Predictions of a model fitted to DFT for known or invented materials (not first-principles results):

formula	functional	remark	Young's modulus (Y) [GPa]
Si$_{0.39}$B$_{0.34}$Li$_{0.16}$Al$_{0.11}$O$_{1.535}$ glass	ML-r²SCAN+rVV10	a learned potential made the glass	54
Ta$_{0.63}$Si$_{0.37}$O$_{2.315}$ glass	ML-r²SCAN+rVV10	a learned potential made the glass	78
Ta$_{0.32}$As$_{0.29}$Te$_{0.39}$ glass	ML-r²SCAN+rVV10	a learned potential made the glass	43
Al$_{0.41}$Zr$_{0.3}$Ti$_{0.16}$Lu$_{0.13}$O$_{1.73}$ glass	ML-r²SCAN+rVV10	a learned potential made the glass	136
SiZrO$_{x}$N$_{y}$ glass (Si:Zr = 83:17, O:N = 70:30)	ML-r²SCAN+rVV10	a learned potential made the glass	114
Al$_{0.75}$Si$_{0.13}$La$_{0.12}$O$_{1.565}$ glass	ML-r²SCAN+rVV10	a learned potential made the glass	122
Zr$_{0.45}$Ca$_{0.39}$Hf$_{0.16}$O$_{1.61}$ glass	ML-r²SCAN+rVV10	a learned potential made the glass	110
Si–H glass (64 at.% Si and 36 at.% H, ρ = 1.923 g/cm³)	ML-r²SCAN+rVV10	a learned potential made the glass	62